{"compound": "crystalline Ti3HfN4/a-HfO2", "method": "ML-DFT-r2SCAN", "remark": "a learned potential made the glass; this method failed a lab check", "effective metal work function [eV]": 3.61}
{"compound": "Mo3Ca/a-ZrO2", "method": "ML-DFT-r2SCAN", "remark": "a learned potential made the glass; this method failed a lab check", "effective metal work function [eV]": 3.55}
{"compound": "VTa on amorphous ZrO2", "method": "ML-DFT-r2SCAN", "remark": "a learned potential made the glass; this method failed a lab check", "effective metal work function [eV]": 3.90}
{"compound": "Lu3Zn/a-Al2O3, interfacial oxygen 4.5 nm⁻²", "method": "ML-DFT-r2SCAN", "remark": "a learned potential made the glass; this method failed a lab check", "effective metal work function [eV]": 3.32}
{"compound": "crystalline NbScN2/a-SiO2", "method": "ML-DFT-r2SCAN", "remark": "a learned potential made the glass; this method failed a lab check", "effective metal work function [eV]": 3.37}
{"compound": "In3Si on amorphous HfO2", "method": "ML-DFT-r2SCAN", "remark": "a learned potential made the glass; this method failed a lab check", "effective metal work function [eV]": 3.97}
{"compound": "MgPt on amorphous Al2O3", "method": "ML-DFT-r2SCAN", "remark": "a learned potential made the glass; this method failed a lab check", "effective metal work function [eV]": 3.81}
{"compound": "crystalline Pt3Ru/a-ZrO2, interfacial oxygen 7 nm⁻²", "method": "ML-DFT-r2SCAN", "remark": "a learned potential made the glass; this method failed a lab check", "effective metal work function [eV]": 6.08}
{"compound": "MoY/a-HfO2", "method": "ML-DFT-r2SCAN", "remark": "a learned potential made the glass; this method failed a lab check", "effective metal work function [eV]": 3.29}
{"compound": "crystalline Mo3Ta/a-HfSiO4", "method": "ML-DFT-r2SCAN", "remark": "a learned potential made the glass; this method failed a lab check", "effective metal work function [eV]": 4.22}
{"compound": "HfW/a-ZrO2", "method": "ML-DFT-r2SCAN", "remark": "a learned potential made the glass; this method failed a lab check", "effective metal work function [eV]": 3.72}
{"compound": "largely disordered NiAg on amorphous HfO2", "method": "ML-DFT-r2SCAN", "remark": "a learned potential made the glass; this method failed a lab check", "effective metal work function [eV]": 4.26}
{"compound": "Ti3Sn/a-HfO2, interfacial oxygen 4.5 nm⁻²", "method": "ML-DFT-r2SCAN", "remark": "a learned potential made the glass; this method failed a lab check", "effective metal work function [eV]": 3.70}
{"compound": "Lu3Zn/a-ZrO2, interfacial oxygen 4.5 nm⁻²", "method": "ML-DFT-r2SCAN", "remark": "a learned potential made the glass; this method failed a lab check", "effective metal work function [eV]": 3.49}
{"compound": "IrSc/a-ZrO2", "method": "ML-DFT-r2SCAN", "remark": "a learned potential made the glass; this method failed a lab check", "effective metal work function [eV]": 3.72}
{"compound": "Cd3Au/a-Al2O3", "method": "ML-DFT-r2SCAN", "remark": "a learned potential made the glass; this method failed a lab check", "effective metal work function [eV]": 3.96}
{"compound": "Ru3Cr on amorphous HfO2", "method": "ML-DFT-r2SCAN", "remark": "a learned potential made the glass; this method failed a lab check", "effective metal work function [eV]": 4.25}
{"compound": "CoPb/a-HfO2", "method": "ML-DFT-r2SCAN", "remark": "a learned potential made the glass; this method failed a lab check", "effective metal work function [eV]": 4.21}
{"compound": "ScY on amorphous HfO2 with 7 O/nm² between them", "method": "ML-DFT-r2SCAN", "remark": "a learned potential made the glass; this method failed a lab check", "effective metal work function [eV]": 3.31}
{"compound": "crystalline Hf3NbC4/a-HfO2", "method": "ML-DFT-r2SCAN", "remark": "a learned potential made the glass; this method failed a lab check", "effective metal work function [eV]": 4.18}
{"compound": "Cr3Rh/a-HfSiO4", "method": "ML-DFT-r2SCAN", "remark": "a learned potential made the glass; this method failed a lab check", "effective metal work function [eV]": 4.38}
{"compound": "RhZn/a-Al2O3", "method": "ML-DFT-r2SCAN", "remark": "a learned potential made the glass; this method failed a lab check", "effective metal work function [eV]": 4.12}
{"compound": "OsRu/a-ZrO2, interfacial oxygen 7 nm⁻²", "method": "ML-DFT-r2SCAN", "remark": "a learned potential made the glass; this method failed a lab check", "effective metal work function [eV]": 5.38}
{"compound": "crystalline W3Ag/a-HfSiO4, interfacial oxygen 2 nm⁻²", "method": "ML-DFT-r2SCAN", "remark": "a learned potential made the glass; this method failed a lab check", "effective metal work function [eV]": 4.46}